Estimates from a network trained on simulations for real and hypothetical materials

[ML-r2SCAN+rVV10] a-La17.4Ti9.8Zr9.1O63.8 (remark: a learned potential made the glass): formation energy per atom (E_form) = -3.7 eV/atom
[ML-r2SCAN+rVV10] a-Ti20.9Zr10.8Sc2O66.3 (remark: a learned potential made the glass): formation energy per atom (E_form) = -3.5 eV/atom
[ML-r2SCAN+rVV10] a-Mg26.2Ta9.1La6.2O58.4 (remark: a learned potential made the glass): formation energy per atom (E_form) = -3.1 eV/atom
[ML-r2SCAN+rVV10] amorphous Si71Mg14Ca8Al7 oxynitride with 28% N (remark: a learned potential made the glass): formation energy per atom (E_form) = -2.4 eV/atom
[ML-r2SCAN+rVV10] a-Si29Li4.8Ca2.9O63.3 (remark: a learned potential made the glass): formation energy per atom (E_form) = -3.0 eV/atom
[ML-r2SCAN+rVV10] a-Ba44.2Ta3.3O52.5 (remark: a learned potential made the glass): formation energy per atom (E_form) = -2.9 eV/atom
[ML-r2SCAN meta-GGA] a-FeCoB (atomic ratio Fe:Co:B = 44:25:31) (remark: a learned potential made the glass): formation energy per atom (E_form) = 0.0 eV/atom
[ML-r2SCAN meta-GGA] amorphous Ni69B20Nb11 (remark: a learned potential made the glass): formation energy per atom (E_form) = -0.1 eV/atom
[ML-r2SCAN meta-GGA] amorphous Ta46Ca43Fe11 (remark: a learned potential made the glass): formation energy per atom (E_form) = 0.3 eV/atom
[ML-r2SCAN+rVV10] a-Ti25.7Mg6.3Pb5.2O62.8 (remark: a learned potential made the glass): formation energy per atom (E_form) = -3.1 eV/atom
[ML-r2SCAN+rVV10] a-Si23.7Sr14.5O61.8 (remark: a learned potential made the glass): formation energy per atom (E_form) = -3.2 eV/atom
[ML-r2SCAN+rVV10] amorphous As22Ge49S18Sb11 (remark: a learned potential made the glass): formation energy per atom (E_form) = 0.0 eV/atom
[ML-r2SCAN+rVV10] a-TaAsS (atomic ratio Ta:As:S = 83:4:13) (remark: a learned potential made the glass): formation energy per atom (E_form) = -0.2 eV/atom
[ML-r2SCAN+rVV10] a-Zr21.1Al14.7O64.2 (remark: a learned potential made the glass): formation energy per atom (E_form) = -3.5 eV/atom
[ML-r2SCAN meta-GGA] amorphous Co50Fe26Si9B15 (remark: a learned potential made the glass): formation energy per atom (E_form) = 0.0 eV/atom
[ML-r2SCAN+rVV10] a-Te22.2Li10.3B7.1O60.3 (remark: a learned potential made the glass): formation energy per atom (E_form) = -1.5 eV/atom